Formula, Symmetry, Method, Result
Y2SbZr, "P4/mmm, #123", ML-r2SCAN meta-GGA, reflectance dip wavelength 494 nm
ScMgIn, "P-62m, #189", ML-r2SCAN meta-GGA, interband ε2 at 1.25 eV 42.5